Q: What does ML-r²SCAN, quasi-harmonic to first order give for Pr2Eu4Ni12Ge3P9 (No. 1)?
A: The mean linear thermal expansion coefficient at room temperature from r2SCAN is 12.3 10⁻⁶/K.

Task: estimate the ML-DFT (r2SCAN) result for Cs4Zn2PbGe (No. 38).
Answer: shear modulus G 6.1 GPa

Q: What does ML-DFT (r2SCAN) give for a dilute P solute in In (P63/mmc)?
A: The solution energy relative to the elemental solute is 0.79 eV.

Task: estimate the ML-DFT (r2SCAN) result for the amorphous Al2O3/crystalline HfW interface (remark: a learned potential made the glass; this method failed a lab check).
Answer: effective work function 3.83 eV